Neural-network predictions for possibly hypothetical materials (not simulated directly).

With ML-r²SCAN, we obtain for bismuth in molybdenum at 500 K a free energy of grain boundary segregation of -1.65 eV.
Calculations on hafnium in gold at 750 K with ML-r²SCAN yield a free energy of grain boundary segregation of -0.16 eV.
With ML-r²SCAN, we obtain for Zr in Ag at 900 K a free energy of grain boundary segregation of -0.12 eV.
With ML-r²SCAN, we obtain for manganese in tungsten at 550 K a free energy of grain boundary segregation of -0.66 eV.
Calculations on Hf in Ru at 900 K with ML-r²SCAN yield a free energy of grain boundary segregation of -0.45 eV.
Calculations on scandium in aluminum at 450 K with ML-r²SCAN yield a free energy of grain boundary segregation of -0.39 eV.
With ML-r²SCAN, we obtain for Mg in Ag at 800 K a free energy of grain boundary segregation of -0.13 eV.
Calculations on iron in copper at 800 K with ML-r²SCAN yield a free energy of grain boundary segregation of -0.14 eV.
With ML-r²SCAN, we obtain for the N impurity in HCP Co at T = 550 K a free energy of grain boundary segregation of -0.53 eV.
Calculations on mercury in gold at 600 K with ML-r²SCAN yield a free energy of grain boundary segregation of -0.26 eV.
With ML-r²SCAN, we obtain for chlorine in aluminum at 700 K a free energy of grain boundary segregation of -1.40 eV.
Calculations on arsenic in tungsten at 800 K with ML-r²SCAN yield a free energy of grain boundary segregation of -1.83 eV.
Calculations on rhenium in aluminum at 450 K with ML-r²SCAN yield a free energy of grain boundary segregation of -0.30 eV.
Calculations on antimony in tungsten at 550 K with ML-r²SCAN yield a free energy of grain boundary segregation of -1.84 eV.
Calculations on Cl in Mo at 600 K with ML-r²SCAN yield a free energy of grain boundary segregation of -2.25 eV.
Calculations on nitrogen in gold at 750 K with ML-r²SCAN yield a free energy of grain boundary segregation of -0.31 eV.
With ML-r²SCAN, we obtain for indium in molybdenum at 900 K a free energy of grain boundary segregation of -0.89 eV.
With ML-r²SCAN, we obtain for tellurium in nickel at 550 K a free energy of grain boundary segregation of -0.93 eV.
Calculations on lanthanum in rhodium at 550 K with ML-r²SCAN yield a free energy of grain boundary segregation of -1.81 eV.
With ML-r²SCAN, we obtain for aluminum in molybdenum at 600 K a free energy of grain boundary segregation of -0.24 eV.
With ML-r²SCAN, we obtain for lithium in gold at 700 K a free energy of grain boundary segregation of -0.08 eV.
With ML-r²SCAN, we obtain for As in Cu at 900 K a free energy of grain boundary segregation of -0.58 eV.
With ML-r²SCAN, we obtain for fluorine in platinum at 850 K a free energy of grain boundary segregation of -0.58 eV.
Calculations on bromine in copper at 800 K with ML-r²SCAN yield a free energy of grain boundary segregation of -1.10 eV.